Estimates, from a fitted model

# ML-estimated band-gap energy [electron volts]; ML-estimated thermal conductivity k [W/(m K)]
LaAl0.98Cr0.02O3 5.10, 9
Ba3Al6MoO15 4.20, 2.9
Ca$_3$Ga$_2$P$_4$ 1.64, 3.0
Ca$_{2.85}$Ba$_{0.15}$Sb$_2$ 1.21, 1.3
C$_{0.92}$N$_{0.08}$ 2.10, 68
monoclinic Si$_6$Ag$_2$O$_{13}$ (C2/m, #12) 5.00, 2.4
Na$_3$P$_2$H$_{10}$CBr$_2$O$_{11}$ 6.02, 1.1
Sr$_3$Fe$_{0.05}$Cu$_{0.95}$PtO$_6$ 1.62, 1.8
NaInTe2S6 1.97, 0.8
LiBi$_3$PbS$_6$ 0.79, 0.68
SrHg$_{0.25}$Cd$_{0.75}$SiS$_4$ 3.35, 0.8
Zn$_{0.99}$Cd$_{0.01}$Te 2.26, 9
KCdSb 0.33, 1.6
Ba$_2$FeAg$_2$(SeS)$_2$ 1.20, 0.9
NaTa$_{0.03}$Nb$_{0.97}$Se$_2$O$_7$ 3.75, 1.6
rhombohedral LiGaOS (R$\bar{3}$m, #166) 4.23, 6.3
CeErIn$_4$S$_9$ 1.22, 1.0
Pr0.16Ce1.84O3 2.61, 2.7
CBr0.1I0.9 1.90, 1.5
Mo$_2$Nd$_2$O$_{13}$PbSe$_2$ 3.21, 1.2
Se$_{0.99}$S$_{0.01}$ 1.93, 1.3
K2H3C3F3O4 5.42, 1.1
GeTlCuTe$_3$ 0.39, 0.72
K6Sr(TeO5)2 3.58, 1.1
SrLaBrO$_2$ 4.94, 2.1
monoclinic Na$_2$Al$_2$SiSe$_6$ (Cc, #9) 3.31, 1.0
Ti$_{0.9}$Cu$_{0.1}$O$_2$ 2.81, 4.3
BiHgS$_2$Br 1.88, 0.56
Y2ZnS4 2.78, 3.1
rhombohedral Bi$_{0.5}$Sb$_{1.5}$Te$_2$S (R$\bar{3}$m, #166) 0.32, 0.79
Si$_{0.2}$As$_{0.8}$ 0.82, 4.7
Rb$_2$PbS$_3$ 1.81, 0.9